TaS₂(0001) [P6₃/mmc] deposited on Rb₂HgO₂(001) [I4/mmm] / ML-r²SCAN+rVV10 (remark: this method failed a lab check) / work of separation 0.5 J/m²
BaWO₄(001) [I4₁/a] deposited on Rb₂PtCl₆(111) [Fm3̄m] / ML-r²SCAN+rVV10 (remark: this method failed a lab check) / work of separation 0.3 J/m²
SnS₂(0001) [P3̄m1] deposited on GaN(101̄0) [P6₃mc], fit 2 / ML-r²SCAN+rVV10 (remark: this method failed a lab check) / work of separation 0.5 J/m²
Pm-3m NdZn(110) on P63/mmc MoSe2(0001) / ML-r²SCAN+rVV10 (remark: this method failed a lab check) / work of separation 1.0 J/m²
Y₂O₃(110) [Ia3̄] deposited on Sr₂Sn(100) [Pnma] / ML-r²SCAN+rVV10 (remark: this method failed a lab check) / work of separation 1.3 J/m²
HfB₂(101̄1) [P6/mmm] deposited on Ti₂AlN(0001) [P6₃/mmc] / ML-r²SCAN+rVV10 (remark: this method failed a lab check) / work of separation 4.7 J/m²
TaBO₄(100) [I4₁/amd] deposited on HfO₂(110) [Fm3̄m], fit 2 / ML-r²SCAN+rVV10 (remark: this method failed a lab check) / work of separation 1.7 J/m²
RuAl(100) [Pm3̄m] deposited on HfS₂(0001) [P3̄m1] / ML-r²SCAN+rVV10 (remark: this method failed a lab check) / work of separation 2.3 J/m²